crystal & space group & case & functional & volumetric heat capacity at constant volume [MJ/(m³ K)] \\
\hline
Ga$_5$Sb$_3$Te$_3$ & Pmm2 & 300 K & ML-r2SCAN+rVV10 & 1.32 \\